The following values are all machine-learning estimates of the named functional's results, rather than calculations or measurements. Some random noise has been added.

[ML-predicted r2SCAN] The work of separation (relaxed, with the impurity staying on whichever surface gives the lower energy) for a film of Cr(110) on NbN(110) (rock salt type) with 7.3 O atoms per square nanometre at the interface (remark: not checked against measurements) is 2.10 J/m².
[ML-predicted r2SCAN] The dopant segregation energy (positive if the dopant prefers the semiconductor interior to every interface site) for the Zr_i defect where amorphous Al0.8Y0.2O1.5 meets Ge(100) (remark: an idealized interface; a learned potential made the glass) is about -3.2 eV.
Density functional theory with ML-predicted HSE06 puts the interstitial detachment energy (cost of moving the added interstitial far from the cluster, all species neutral) for the Co_i defect held at the vacancy-centred CV cluster in Si at 4.26 eV.
Evaluating the relaxed adhesion energy (work per area to split the interface, minimized over which surface keeps the impurity) for the interface between W(110) and TiN(110) (rock salt type) containing N at an areal density of 13.2 nm^-2 (remark: this method has passed no lab check, and failed one on pairs that react) with ML-predicted r²SCAN+rVV10 gives 2.5 J/m².
Within ML-predicted r2SCAN, the work of adhesion (energy per area to part the interface into relaxed surfaces, leaving the impurity where the energy is lower) for a layer of Sb(0001) on a substrate of TaN-ended TaN(11-21) (ε-TaN structure) with 1.1e15 Zr atoms per square centimetre sandwiched between them (remark: not checked against measurements) comes to about 2.75 J/m².
Result for one Co atom in an interstitial position trapped by the dopant-decorated vacancy Be3V in germanium (remark: all defects neutral), ML-predicted HSE06 level, binding energy of the added interstitial: 2.0 eV.
ML-predicted HSE06 predicts the complex binding energy (neutral defects, energy released on pairing) for Mg on B's site next to Ni on B's site in cubic BAs (F-43m) to be 0.15 eV.
For Cu(Ge)-Au(i) in zinc-blende SiGe (ordered alloy), the E_bind (neutral defects, positive = bound) expected from ML-predicted HSE06 is about 1.3 eV.
The predicted binding energy of the complex (> 0 is attractive) for neutral pair from neutral constituents for the manganese-titanium pair (Mn<sub>Zr</sub>–Ti<sub>i</sub>) in monoclinic zirconium oxide, using ML-predicted HSE06, is 6.7 eV.
If ML-predicted r2SCAN is used for Al substituting for Ge at the interface of Ge(110) with an overlayer of Mo3Ge (remark: an idealized interface), the resulting segregation energy per atom (most stable interface position minus a position inside the semiconductor) is -0.3 eV.
Turning to a single Li interstitial at the plane of contact between amorphous Sc0.9Hf0.1O1.55 and Si(100) (remark: an idealized interface; a learned potential made the glass), the ML-predicted r2SCAN dopant segregation energy amounts to about -1.82 eV.
